glassy 66.7Sc2O3·33.3SiO2 / an ML model of a learned potential / mass per unit volume: 3.6 g/cm3
Li2AgSn (Fm-3m) / ML-r2SCAN / estimated E_g: 0.0 eV